Predictions of a model fitted to DFT:

With ML-r²SCAN, we obtain for monoclinic Cr6FeNb2NiPt2 in P2/m an unscreened free-carrier plasma energy ħω_p of 2.35 eV.
With ML-r²SCAN, we obtain for Mn3FeIr4 in Pmmm an unscreened free-carrier plasma energy ħω_p of 4.40 eV.